Surrogate-model predictions for known or invented materials (not simulated directly)

amorphous Se42Si22Ga19Te17 was studied in ML-r2SCAN with HSE06's shift (remark: a learned potential made the glass; this method failed a lab check), where its predicted Tauc gap equals 1.62 eV.
Within an ML model of a dielectric-dependent hybrid + spin-orbit coupling, K0.5Na0.5TaO3/KNb0.75Sb0.25O3 on SrTiO3(001) (remark: this method failed a lab check) is found to have a hole barrier from the first layer into the second of 0.04 eV.
Within ML-HSE06 + spin-orbit coupling, the junction between InAs and In0.25Ga0.75As, coherently strained to (001)-oriented In0.75Ga0.25P (remark: this method failed a lab check) is found to have an electron barrier from the first layer into the second of 0.30 eV.
the junction between Al0.5Ga0.5As0.625Sb0.375 and ZnS0.6875Se0.3125, coherently strained to (001)-oriented In0.75Al0.25As was studied in ML-HSE06 + spin-orbit coupling (remark: this method failed a lab check), where its hole barrier from the first layer into the second equals 1.03 eV.